At the ML-r2SCAN level, cubic SbPdBi [F$\bar{4}$3m] (remark: without LO-TO splitting) shows a highest-frequency Γ mode without LO–TO splitting of 146 cm^-1.
According to ML-r2SCAN+rVV10, monoclinic Sn$_4$MgSe$_5$ [C2/m] (remark: without LO-TO splitting) has a highest-frequency Γ mode without LO–TO splitting of 196 cm^-1.
According to ML-r2SCAN, triclinic SrBa$_2$K$_3$As$_3$O$_{12}$ [P$\bar{1}$] (remark: without LO-TO splitting) has a highest-frequency Γ mode without LO–TO splitting of 842 cm^-1.
According to ML-r2SCAN, monoclinic VRbO$_3$ [P2$_1$/m] (remark: without LO-TO splitting) has a highest-frequency Γ mode without LO–TO splitting of 978 cm^-1.
At the ML-r2SCAN+rVV10 level, AgY4AlSe8 [R-3m] (remark: without LO-TO splitting) shows a highest-frequency Γ mode without LO–TO splitting of 306 cm^-1.
At the ML-r2SCAN level, rhombohedral Mo$_3$K$_2$Se$_{18}$ [R$\bar{3}$m] (remark: without LO-TO splitting) shows a highest-frequency Γ mode without LO–TO splitting of 322 cm^-1.
According to ML-r2SCAN+U, monoclinic WMo$_3$FeCa$_4$O$_{14}$ [Pm] (remark: without LO-TO splitting) has a highest-frequency Γ mode without LO–TO splitting of 798 cm^-1.
According to ML-r2SCAN+U, rhombohedral FeCa$_3$LiO$_6$ [R$\bar{3}$c] (remark: without LO-TO splitting) has a highest-frequency Γ mode without LO–TO splitting of 667 cm^-1.
According to ML-r2SCAN, tetragonal Mg$_6$Hg$_6$Te$_9$P$_{10}$Au$_7$I$_7$ [I$\bar{4}$m2] (remark: without LO-TO splitting) has a highest-frequency Γ mode without LO–TO splitting of 471 cm^-1.
According to ML-r2SCAN, orthorhombic Zr$_4$SrRa$_3$S$_{12}$ [Cmcm] (remark: without LO-TO splitting) has a highest-frequency Γ mode without LO–TO splitting of 418 cm^-1.
At the ML-r2SCAN level, monoclinic Al$_2$Ba$_3$O$_5$F$_2$ [C2/c] (remark: without LO-TO splitting) shows a highest-frequency Γ mode without LO–TO splitting of 851 cm^-1.
At the ML-r2SCAN level, Ba3SrAl2In2O10 [P21] (remark: without LO-TO splitting) shows a highest-frequency Γ mode without LO–TO splitting of 816 cm^-1.
According to ML-r2SCAN+rVV10, monoclinic Hg$_3$Cd$_8$MgK$_8$Te$_{16}$ [C2/c] (remark: without LO-TO splitting) has a highest-frequency Γ mode without LO–TO splitting of 221 cm^-1.
At the ML-r2SCAN+rVV10 level, orthorhombic Mg$_8$TeSe$_3$S$_4$ [Aea2] (remark: without LO-TO splitting) shows a highest-frequency Γ mode without LO–TO splitting of 369 cm^-1.
According to ML-r2SCAN+U, monoclinic SeI$_2$O$_6$ [C2/c] (remark: without LO-TO splitting) has a highest-frequency Γ mode without LO–TO splitting of 825 cm^-1.
According to ML-r2SCAN, Cu2P2O7 [C2/m] (remark: without LO-TO splitting) has a highest-frequency Γ mode without LO–TO splitting of 1201 cm^-1.
According to ML-r2SCAN, orthorhombic K$_2$Cd$_2$S$_3$O$_{12}$ [P2$_1$2$_1$2$_1$] (remark: without LO-TO splitting) has a highest-frequency Γ mode without LO–TO splitting of 1231 cm^-1.
According to ML-r2SCAN, Ag3In2AlO6 [C2/m] (remark: without LO-TO splitting) has a highest-frequency Γ mode without LO–TO splitting of 669 cm^-1.
According to ML-r2SCAN, LiMgAlTeO6 [R3] (remark: without LO-TO splitting) has a highest-frequency Γ mode without LO–TO splitting of 764 cm^-1.
At the ML-r2SCAN+rVV10 level, rhombohedral NdKTe$_2$ [R$\bar{3}$m] (remark: without LO-TO splitting) shows a highest-frequency Γ mode without LO–TO splitting of 150 cm^-1.
According to ML-r2SCAN, orthorhombic V$_5$LiO$_7$F [Ama2] (remark: without LO-TO splitting) has a highest-frequency Γ mode without LO–TO splitting of 653 cm^-1.
According to ML-r2SCANh, orthorhombic Sr$_3$TeSe$_2$O$_{12}$ [Pbcn] (remark: without LO-TO splitting) has a highest-frequency Γ mode without LO–TO splitting of 933 cm^-1.
At the ML-r2SCAN level, HfZn4P4CN12 [P-1] (remark: without LO-TO splitting) shows a highest-frequency Γ mode without LO–TO splitting of 1483 cm^-1.
According to ML-r2SCANh, monoclinic Bi$_2$Cu$_4$La$_3$ClO$_9$ [C2/c] (remark: without LO-TO splitting) has a highest-frequency Γ mode without LO–TO splitting of 680 cm^-1.